| Formula | Symmetry | System | Functional | Result |
|---|---|---|---|---|
| cubic MgTa3C3 (110) | I4132 | - | ML-RPBE | DFT (RPBE) adsorption energy for H* -0.94 eV |
| orthorhombic Rh3MnC4 (105) | Immm | - | ML-RPBE | DFT (RPBE) adsorption energy for O* -0.22 eV |
| monoclinic Ti2Ni2O7 (110) | C2/m | - | ML-DFT-r2SCAN | r²SCAN ΔE_ads(F) 1.01 eV |
| rhombohedral Mn3Cu9GePd2 (02-21) | R3m | - | an ML model of the study of adsorption in HSE06 (starting from r²SCAN's structures) | E_ads(O) from HSE06 -0.06 eV |
| monoclinic Ba3InN (51-2) | C2/m | - | ML-RPBE | DFT (RPBE) adsorption energy for H* -0.54 eV |
| YN | Fm-3m | (100) surface | ML-RPBE | DFT (RPBE) adsorption energy for H* 0.02 eV |
| hexagonal Hf4GaSn2N2 (11-20) | P-6m2 | - | an ML model of the study of adsorption in HSE06 (starting from r²SCAN's structures) | HSE06 adsorption energy of H2O -1.04 eV |
| Mg2Al2Se5 | R-3m | (01-18) surface | an ML model of the study of adsorption in HSE06 (starting from r²SCAN+rVV10's structures) | HSE06 adsorption energy of CO -0.39 eV |
| Li4Ti11O24 | P4mm | (111) surface | ML-RPBE | *OOH adsorption energy ΔE from RPBE 4.25 eV |
| orthorhombic LuCuGe (101) | Pnma | - | ML-RPBE | DFT (RPBE) adsorption energy for C* 2.59 eV |
| PtCuAu6 | Fm-3m | (111) surface | ML-DFT-r2SCAN | r²SCAN ΔE_ads(H) -0.31 eV |
| cubic PaScC2 (100) | Fd-3m | - | ML-BEEF-vdW, on RPBE's structures | BEEF-vdW hydrogen adsorption energy E_ads -0.71 eV |